Estimates for ideal, clean interfaces

tetragonal FePt(101) deposited on cubic Ta3Al2C(100) by surrogate r2SCAN+rVV10 -> work of separation 3.74 J/m^2
cubic La(110) deposited on orthorhombic BaPd(010) by surrogate r2SCAN+rVV10 -> work of separation 1.07 J/m^2
Pm-3m TiTc(100) on I4/mmm Mn3Ga(001) by surrogate r2SCAN+rVV10 -> work of separation 4.37 J/m^2
cubic SrMnO3(100) deposited on rhombohedral KLaO2(10-14) by surrogate r2SCAN+rVV10 -> work of separation 2.48 J/m^2
orthorhombic Co2Si(001) deposited on hexagonal MgB2(10-10) by surrogate r2SCAN+rVV10 -> work of separation 4.8 J/m^2
Cu3Au(111) on NbO(110) (niobium monoxide structure) by surrogate r2SCAN+rVV10 (remark: this method has passed no lab check, and failed one on pairs that react) -> work of separation 2.99 J/m^2
cubic SrPd2(111) deposited on cubic YB6(111) by surrogate r2SCAN+rVV10 -> work of separation 2.14 J/m^2
cubic SrMg(110) deposited on orthorhombic TiSi(110) by surrogate r2SCAN+rVV10 -> work of separation 1.75 J/m^2